Compound & Space group & Case & Method & Remark & Transition level above valence band (0/-1) [eV] \\
\hline
MgP₂ & P4₃2₁2 & oxygen-for-phosphorus substitution (O_P) & ML-DD-RSH-CAM & further charges may be stable & 1.49 \\
YVO₄ & I4₁/a & vacancy on the vanadium sublattice (v_V) & ML-r²SCAN with HSE06 band edges & further charges may be stable & 2.56 \\
V₆IBrO₁₈ & C2 & vacancy on the oxygen sublattice (v_O) & ML-DD-RSH-CAM & further charges may be stable & 3.02 \\
CaTiTeO₆ & P312 & nitrogen-for-oxygen substitution (N_O) & ML-DD-RSH-CAM & further charges may be stable & 3.84 \\
SrY2Se4 & Fddd & Se on Y's site & ML-r²SCAN+rVV10 with HSE06 band edges & further charges may be stable & 1.09 \\
CaAl₂O₄ & P2₁/m & oxygen interstitial (Oᵢ) & ML-r²SCAN with HSE06 band edges & further charges may be stable & 3.04 \\
RbYS₂ & R3̄m & phosphorus-for-sulfur substitution (P_S) & ML-HSE06 hybrid DFT & further charges may be stable & 1.36 \\
Ba₅Si₂N₆ & P2₁2₁2₁ & aluminum-for-silicon substitution (Al_Si) & ML-r²SCAN with HSE06 band edges & further charges may be stable & 0.63 \\
YNbO₄ & C2/c & hydrogen interstitial (Hᵢ) & ML-DD-RSH-CAM & further charges may be stable & 5.08 \\
Tl2Ba2GeSe5 & P-1 & Se vacancy & ML-r²SCAN+rVV10 with HSE06 band edges & further charges may be stable & 1.69 \\
MgS & R3m & F on S's site & ML-HSE06 hybrid DFT & further charges may be stable & 3.94 \\
TlScW2O8 & P2/c & C on O's site & ML-HSE06 hybrid DFT & further charges may be stable & 2.06 \\
Li₆TaNbSe₈ & F4̄3m & vacancy on the selenium sublattice (V_Se) & ML-r²SCAN with HSE06 band edges & further charges may be stable & 2.97 \\
MgCaZnP₂ & Cmc2₁ & carbon-for-phosphorus substitution (C_P) & ML-r²SCAN with HSE06 band edges & further charges may be stable & 0.04 \\
La2S3 & P-1 & La on S's site & ML-HSE06 hybrid DFT & further charges may be stable & 2.70 \\
InGa₃Se₄ & P6̄m2 & vacancy on the selenium sublattice (V_Se) & ML-DD-RSH-CAM & further charges may be stable & 1.41 \\